# ML estimates for known or invented materials (not simulated directly)

TiPtGaSi (space group P4/nmm) by ML-r2SCAN meta-GGA -> interband imaginary permittivity ε″ at 1 eV 27.6
Mg2Cr3Ga3Fe4 (space group P4/nmm) by ML-r2SCAN meta-GGA -> interband imaginary permittivity ε″ at 1 eV 36.3
Ba2Ga7Al (space group P-4m2, #115) by ML-r2SCAN meta-GGA -> interband imaginary permittivity ε″ at 1 eV 22.9
YZr2Co3 (space group P4/mmm) by ML-r2SCAN meta-GGA -> interband imaginary permittivity ε″ at 1 eV 15.9
V3Zn7 (space group C2/m) by ML-r2SCAN meta-GGA -> interband imaginary permittivity ε″ at 1 eV 29.4
Zn19Cu6Ni5Pd3W (space group Cm, #8) by ML-r2SCAN meta-GGA -> interband imaginary permittivity ε″ at 1 eV 44.2
Sc2NiHfRh4 (space group R-3m, #166) by ML-r2SCAN meta-GGA -> interband imaginary permittivity ε″ at 1 eV 43.7
Mg4Ge7AsP8Rh20 (space group I4mm, #107) by ML-r2SCAN meta-GGA -> interband imaginary permittivity ε″ at 1 eV 29.0